Estimates for ideal, clean interfaces

cubic Co2MnSi (110) grown on tetragonal BiOI (001)
functional: ML-estimated r2SCAN+rVV10
remark: this method failed a lab check: work of separation
work of separation per unit area: 0.4 J m⁻²

P63mc CdBr2(0001) [4H polytype] on P-3m1 Nd2O2S(0001)
functional: ML-estimated r2SCAN+rVV10
work of separation per unit area: 0.4 J m⁻²